ML estimates (not calculations).

Calculations on AlTe (P6₃/mmc) with ML-r2SCAN yield a formation energy of -0.5 eV/atom. Calculations on a RbHoO₂ (10-14) (R-3m)/BaMgF₄ (010) (Cmc2₁) junction with ML-r2SCAN+rVV10 (remark: this method failed a lab check) yield a work of separation of 0.6 J/m². With ML-r2SCAN with HSE06's shift, we obtain for HfO₂-WO₃ glass (molar ratio 75:25) (remark: a learned potential made the glass; this method failed a lab check) a predicted Tauc gap of 4.2 eV. Calculations on the MgSe–In₀.₆₂₅Al₀.₃₇₅As₀.₈₁₂₅P₀.₁₈₇₅ heterointerface (substrate: Zn₀.₈₇₅Cd₀.₁₂₅Se(001)) with ML-HSE06+SOC (remark: this method failed a lab check) yield an electron barrier from the first layer into the second of -0.4 eV. With ML-r2SCAN+rVV10, we obtain for an YH₂ (110) (Fm-3m)/AgLaOS (001) (P4/nmm) junction (remark: this method failed a lab check) a work of separation of 2.0 J/m². Calculations on the Zr (0001)–LaAlO₃ (10−10) (rhombohedral perovskite structure) interface with ML-r2SCAN+rVV10 (remark: this method failed a lab check) yield a work of separation of 2.0 J/m². Calculations on Ti3V2Ga6 (Pmmn) with ML-r2SCAN yield a shear modulus of 81 GPa. Calculations on amorphous W48Hf33Ba19 oxide with ML-r2SCAN+rVV10 (remark: a learned potential made the glass) yield a Young's modulus of 50 GPa. Calculations on Si₀.₅₅Ca₀.₄₅O₁.₀₉N₀.₃₁ glass with ML-r2SCAN+rVV10 (remark: a learned potential made the glass) yield a formation energy of -2.8 eV/atom. Calculations on Be3SiAs2Po2 (P-4m2) with ML-r2SCAN+rVV10 yield a predicted band gap of 0.8 eV. With ML-RPBE, we obtain for Sc₃SiN (111) (Pm-3m) an adsorption energy of N by RPBE of -2.2 eV. Calculations on Pt₃SiO₈ (001) (Immm) with ML-r2SCAN yield an ionization energy of 6.8 eV. With ML-r2SCAN, we obtain for PtKSi₂P (100) (I4mm) a surface energy of 0.6 J/m2. Calculations on the BaTi₀.₅Hf₀.₅O₃–BiLuO₃ heterointerface (substrate: Ba₀.₅Pb₀.₅Hf₀.₅Ti₀.₅O₃(001)) with an ML model of a dielectric-dependent hybrid+SOC (remark: this method failed a lab check) yield an electron barrier from the first layer into the second of 0.5 eV. With ML-r2SCAN, we obtain for Ru₂Si/ZnTe (001) an interface energy of 1.4 J/m². With ML-r2SCAN, we obtain for the (110) surface of Rh5BiAl4 (P4/mmm) a work function of 4.8 eV.